Machine-learning estimates, not calculations

When the cubic C(100)/orthorhombic Rb2S3(010) interface is calculated with ML-r2SCAN+rVV10, the interfacial work of separation is 2.77 J/m2.

We ran ML-r2SCAN+rVV10 on the orthorhombic Cu2GeTe3(010)/tetragonal FePt(100) interface and found that its interfacial work of separation is 2.1 J/m2.

When the tetragonal Ir3Si(101)/rhombohedral Ni3C(10-14) interface is calculated with ML-r2SCAN+rVV10, the interfacial work of separation is 4.32 J/m2.

When the orthorhombic Pt2Ge3(001)/cubic AgBr(111) interface is calculated with ML-r2SCAN+rVV10 (remark: this method failed a lab check: work of separation), the interfacial work of separation is 0.85 J/m2.

We ran ML-r2SCAN+rVV10 on the P-AuBr(001)/hexagonal K3As(0001) interface and found that its interfacial work of separation is 0.66 J/m2.

We ran ML-r2SCAN+rVV10 on the B2 NdHg(111)/rhombohedral CaCN2(01-12) interface (remark: this method failed a lab check: work of separation) and found that its interfacial work of separation is 0.72 J/m2.

When Cu(001) on top of fluorite-type CaF2(110) is calculated with ML-r2SCAN+rVV10 (remark: this method failed a lab check: a work of adhesion's change between two substrates), the interfacial work of separation is 0.53 J/m2.

We ran ML-r2SCAN+rVV10 on the cubic ScPt(111)/L12 ThRh3(100) interface and found that its interfacial work of separation is 4.2 J/m2.

When the scheelite-type CaWO4(112)/rhombohedral YOF(01-12) interface is calculated with ML-r2SCAN+rVV10, the interfacial work of separation is 1.12 J/m2.

When the cubic LuPd(100)/cubic Cu3Au(110) interface is calculated with ML-r2SCAN+rVV10, the interfacial work of separation is 3.5 J/m2.

When the hexagonal YB2(10-11)/tetragonal ZnF2(100) interface is calculated with ML-r2SCAN+rVV10 (remark: this method failed a lab check: work of separation), the interfacial work of separation is 2.49 J/m2.

We ran ML-r2SCAN+rVV10 on the cubic NaCl(100)/cubic RuS2(100) interface and found that its interfacial work of separation is 0.6 J/m2.

We ran ML-r2SCAN+rVV10 on P63/mmc Be(0001) on Pm-3m CsHgF3(110) (remark: this method failed a lab check: work of separation) and found that its interfacial work of separation is 1.84 J/m2.

We ran ML-r2SCAN+rVV10 on C2/m Al2O3(100) on Cmc21 BaZnF4(010) and found that its interfacial work of separation is 0.74 J/m2.

When Fm-3m Ag(110) on R-3c AlF3(10-14) is calculated with ML-r2SCAN+rVV10 (remark: this method failed a lab check: work of separation), the interfacial work of separation is 0.38 J/m2.

We ran ML-r2SCAN+rVV10 on the cubic LaMg2(100)/hexagonal AlB2(10-11) interface and found that its interfacial work of separation is 2.32 J/m2.

We ran ML-r2SCAN+rVV10 on the tetragonal TiH2(101)/tetragonal Sn(100) interface and found that its interfacial work of separation is 1.29 J/m2.

When the orthorhombic BaZnF4(010)/rhombohedral RbLaS2(0001) interface is calculated with ML-r2SCAN+rVV10, the interfacial work of separation is 0.19 J/m2.

We ran ML-r2SCAN+rVV10 on I-42d CuAlSe2(101) on R-3m SrCN2(11-20) and found that its interfacial work of separation is 1.48 J/m2.

When V(110) on top of Si3N4(10−10) (β-silicon nitride type) is calculated with ML-r2SCAN+rVV10 (remark: this method failed its lab check), the interfacial work of separation is 3.71 J/m2.

When the B1 HoN(100)/orthorhombic GeAsSe(001) interface is calculated with ML-r2SCAN+rVV10, the interfacial work of separation is 0.45 J/m2.

We ran ML-r2SCAN+rVV10 on the orthorhombic TcP3(100)/orthorhombic AlGaN2(010) [wurtzite (10-10)] interface and found that its interfacial work of separation is 2.51 J/m2.

We ran ML-r2SCAN+rVV10 on the tetragonal MoB(001)/hexagonal GdInO3(10-10) interface (remark: this method failed a lab check: work of separation) and found that its interfacial work of separation is 1.68 J/m2.

When the rhombohedral HgIn(11-20)/fcc Cu(111) interface is calculated with ML-r2SCAN+rVV10, the interfacial work of separation is 1.9 J/m2.